| crystal | symmetry | method | G [GPa] |
|---|---|---|---|
| Na2AgGaBi2 | P3m1 | ML-r2SCAN+rVV10 | 15.9 |